# Neural-network predictions (not simulated directly)

[ML-r2SCAN+rVV10] Ga7Te10 (01-12) (R32) deposited on SrGa2Te4 (110) (Cccm), fit 2 (remark: this method failed a lab check): interface separation energy = 0.47 J m-2
[ML-DFT-r2SCAN] amorphous Sb oxynitride with 30% N (remark: a learned potential made the glass): static k value = 24.2
[ML-DFT-r2SCAN] orthorhombic HgBeSi2P4 [Pnma] (remark: without LO-TO splitting): highest optical phonon frequency at Γ = 566 cm⁻¹
[ML-r2SCAN+rVV10] R-3m YOF(0001) on Fm-3m TaN(100) (remark: this method failed a lab check): interface separation energy = 0.85 J m-2
[ML-r2SCAN+rVV10] SrN2O6 (100) (Pa-3) deposited on GaP (110) (F-43m) (remark: this method failed a lab check): interface separation energy = 0.32 J m-2
[ML-DFT-r2SCAN] tetragonal Sr2Na2SOF2 [P4/nmm]: E_form = -2.85 eV per atom
[ML-DFT-r2SCAN] orthorhombic ZnMgNa4Si2O8 [Cmc21] (remark: without LO-TO splitting): highest optical phonon frequency at Γ = 995 cm⁻¹
[an ML model of a dielectric-dependent hybrid+SOC] LaAl0.25Y0.75O3/Sr0.5Pb0.5Hf0.5Ti0.5O3 on BiScO3(001) (remark: this method failed a lab check): VBO (LaAl0.25Y0.75O3 relative to Sr0.5Pb0.5Hf0.5Ti0.5O3) = -0.79 eV